{"compound": "Fr2Cs6H2IBr2Cl3", "space_group": "P312", "method": "ML-r2SCAN+rVV10", "predicted minimum direct energy gap [eV]": 3.57}
{"compound": "beta-strontium monouranate", "method": "ML-hybrid DFT (HSE06)", "predicted minimum direct energy gap [eV]": 3.96}
{"compound": "Si16H2Cl2B10N4", "space_group": "#2", "method": "ML-r2SCAN+rVV10", "predicted minimum direct energy gap [eV]": 0.99}
{"compound": "Sr3NiSb2O9", "space_group": "P63mc", "method": "ML-hybrid DFT (HSE06)", "predicted minimum direct energy gap [eV]": 3.14}
{"compound": "AlHfTaO6", "space_group": "Pbcn", "method": "ML-hybrid DFT (HSE06)", "predicted minimum direct energy gap [eV]": 5.31}
{"compound": "magnesium beryllium sulfide (MgBe3S4)", "space_group": "#115", "method": "ML-hybrid DFT (HSE06)", "predicted minimum direct energy gap [eV]": 4.14}
{"compound": "C13H9FSe2O4", "space_group": "#4", "method": "ML-r2SCAN+rVV10", "predicted minimum direct energy gap [eV]": 2.97}
{"compound": "rubidium strontium barium phosphide (Rb2SrBaP2)", "space_group": "#115", "method": "ML-r2SCAN+rVV10", "predicted minimum direct energy gap [eV]": 1.52}